Machine-learning estimates, not calculations

When Co2Si(100) on Bi2Ru2O7(100) is calculated with ML-estimated r2SCAN+rVV10, the W_sep is 3.1 J/m².
When P42/n Zr3Si(110) on F-43m GaP(110) is calculated with ML-estimated r2SCAN+rVV10 (remark: this method failed a lab check: work of separation), the W_sep is 2.86 J/m².
When R-3m Bi2Se3(0001) on P-3m1 Ag2BaS2(0001) is calculated with ML-estimated r2SCAN+rVV10, the W_sep is 0.55 J/m².
When LaCd(100) on PrOCl(001) is calculated with ML-estimated r2SCAN+rVV10 (remark: this method failed a lab check: work of separation), the W_sep is 0.9 J/m².
We ran ML-estimated r2SCAN+rVV10 on Cr(110) on WSi2(001) (molybdenum disilicide structure) (remark: this method has passed no lab check, and failed one on pairs that react) and found that its W_sep is 4.01 J/m².
We ran ML-estimated r2SCAN+rVV10 on Bi3Se4(0001) on Ag2ZnSiS4(010) (remark: this method failed a lab check: work of separation) and found that its W_sep is 0.29 J/m².
We ran ML-estimated r2SCAN+rVV10 on Pb(111) on AgGaSe2(103) (remark: this method failed a lab check: work of separation) and found that its W_sep is 0.75 J/m².
We ran ML-estimated r2SCAN+rVV10 on Fm-3m CaO(100) on Pmn21 AgCd2GaS4(100) and found that its W_sep is 0.71 J/m².